Machine-learning estimates, not calculations

According to ML-r2SCAN+rVV10, Pt₃Sn(111)/TaN(110) (rock salt type) (remark: this method has passed no lab check, and failed one on pairs that react) has an interfacial cleavage energy of 3.58 J/m².
According to ML-r2SCAN+rVV10, SiTe₂(101̄0) deposited on Ti₃B₄(001) has a work of separation (WoS) of 2.4 J/m².
At the ML-r2SCAN+rVV10 level, CuAu(101)/In₂O₃(011̄2) (corundum type) (remark: this method failed a lab check: a work of adhesion's change between two substrates) shows an interfacial cleavage energy of 1.51 J/m².
According to ML-r2SCAN+rVV10, Be(0001) deposited on V₈N(110) has a work of separation (WoS) of 3.72 J/m².
According to ML-r2SCAN+rVV10, TiSi₂(021) (Cmcm) deposited on LuRh₂(110) has a work of separation (WoS) of 4.3 J/m².
According to ML-r2SCAN+rVV10, MgS(100) deposited on Bi₂Se₃(0001) has a work of separation (WoS) of 0.31 J/m².
At the ML-r2SCAN+rVV10 level, Co₂FeAl(110) deposited on Zr₅Al₃C(101̄0) shows a work of separation (WoS) of 3.81 J/m².
According to ML-r2SCAN+rVV10, HfH₂(101) deposited on Hf₃Al₃C₅(0001) has a work of separation (WoS) of 3.15 J/m².
According to ML-r2SCAN+rVV10, CaZrO₃(010) deposited on Ga₂AsP(100) [zincblende (110)] has a work of separation (WoS) of 1.11 J/m².
At the ML-r2SCAN+rVV10 level, InTe(111) deposited on Hf₅Si₃(0001) shows a work of separation (WoS) of 3.05 J/m².
At the ML-r2SCAN+rVV10 level, HfSe₃(101̄) deposited on cubic ZrO₂(110) shows a work of separation (WoS) of 0.85 J/m².
According to ML-r2SCAN+rVV10, LiO(112̄0) deposited on BaSrTi₂O₆(100) [perovskite (110)] has a work of separation (WoS) of 1.85 J/m².
At the ML-r2SCAN+rVV10 level, NbRh₃(100) deposited on TaMoN(001) shows a work of separation (WoS) of 2.85 J/m².
At the ML-r2SCAN+rVV10 level, P4/mbm YB4(001) on Fd-3m ScNi2(100) shows a work of separation (WoS) of 5.32 J/m².
According to ML-r2SCAN+rVV10, δ-NbN(100) deposited on Ir(100) has a work of separation (WoS) of 4.41 J/m².
At the ML-r2SCAN+rVV10 level, Mo₃Si(100) deposited on CsF(100) (remark: this method failed a lab check: work of separation) shows a work of separation (WoS) of 0.74 J/m².
At the ML-r2SCAN+rVV10 level, LaS(100) deposited on PtSi(011) shows a work of separation (WoS) of 1.97 J/m².
At the ML-r2SCAN+rVV10 level, LaS(100) deposited on Er(101̄0) shows a work of separation (WoS) of 1.34 J/m².
According to ML-r2SCAN+rVV10, KMgF₃(100) deposited on Si(111) has a work of separation (WoS) of 0.58 J/m².
According to ML-r2SCAN+rVV10, SrBi₂Ta₂O₉(100) deposited on TlBr(100) has a work of separation (WoS) of 0.4 J/m².
According to ML-r2SCAN+rVV10, Fd-3m HfW2(111) on R-3c FeBO3(0001) (remark: this method failed a lab check: work of separation) has a work of separation (WoS) of 3.03 J/m².
At the ML-r2SCAN+rVV10 level, Pd(111) deposited on NiS(022̄1) shows a work of separation (WoS) of 2.5 J/m².
At the ML-r2SCAN+rVV10 level, CoAl(111) deposited on SrZnF₄(112) (remark: this method failed a lab check: work of separation) shows a work of separation (WoS) of 1.57 J/m².
According to ML-r2SCAN+rVV10, SiC(110) (F4̄3m) deposited on LiB₃O₅(100) has a work of separation (WoS) of 1.57 J/m².
According to ML-r2SCAN+rVV10, Ta(110)/rutile-type ZnF₂(100) (remark: this method has passed no lab check, and failed one on pairs that react) has an interfacial cleavage energy of 2.32 J/m².
At the ML-r2SCAN+rVV10 level, P21/c SrBiO3(010) on R3m GeTe(11-20) shows a work of separation (WoS) of 1.45 J/m².
At the ML-r2SCAN+rVV10 level, Pd₃Sn(100) deposited on InGaO₃(0001) (remark: this method failed a lab check: work of separation) shows a work of separation (WoS) of 1.22 J/m².
According to ML-r2SCAN+rVV10, Ta₂GaC(0001) deposited on Ta₂C(0001) has a work of separation (WoS) of 6.72 J/m².
At the ML-r2SCAN+rVV10 level, P-4m2 AlInP2(001) [zincblende (100)] on I41/amd ScVO4(101) shows a work of separation (WoS) of 0.9 J/m².
At the ML-r2SCAN+rVV10 level, Ir₂Si(001) deposited on Ag(111) shows a work of separation (WoS) of 2.52 J/m².
At the ML-r2SCAN+rVV10 level, BP(110) deposited on Ca₃GeO(121) shows a work of separation (WoS) of 1.18 J/m².
At the ML-r2SCAN+rVV10 level, ScPt₃(111) deposited on Pt(100) shows a work of separation (WoS) of 4.21 J/m².